Estimates, from a fitted model

What's the ML-estimated bulk modulus K of Ca3Mn0.78Ru1.22O7? It's 144 gigapascals.
BaPt4Al0.7Si11.3 (Im-3, #204)? ML-estimated lattice constant a is 7.75 Angstrom.
Answer: the room-temperature ML-estimated forbidden gap of CuGePbS2.23O0.77 is 1.9 eV.
Bear in mind that Rb(FeSb3)4 has an ML-estimated bulk modulus of 88 GPa.
The ML-estimated band gap of Ni0.97Zn0.03GeO3 takes the value 4.02 electronvolts.
In Si2Bi, ML-estimated temperature of fusion is 819 kelvin.
entry: K0.52Cs0.48I | ML-estimated fundamental band gap | 4.84 electron-volts
ML-estimated band gap E_g [Zn0.82Cd0.18S [F-43m]] = 3.37 eV
Slide 4: K10Cd4Ge4Te17 at a glance
ML-estimated band gap: 1.72 eV
We take the ML-estimated formation enthalpy of Ni2W3O8 to be -1.7 eV/atom.
Quick answer: Ta0.03AlNb0.97O4 has a room-temperature ML-estimated thermal conductivity of 2.40 W/m·K.
RT ML-estimated band-gap energy of Rb3GdCl6: 5.5 eV
HfNbTaTiFeC5 displays an ML-estimated Vickers hardness H_V of 19.1 GPa.
Product: FeGa5Y
ML-estimated Debye characteristic temperature: 400 kelvins
props['Eu2MnSb2']['ML-estimated bulk modulus'] = '35.8 gigapascals'
So the ML-estimated bulk modulus K of Ga4C is 130 GPa.